Surrogate-model predictions

[surrogate r²SCAN] 4H-SiC in P6_3mc, No. 186, Mo diffusing interstitially, q = +2: migration barrier = 2.98 eV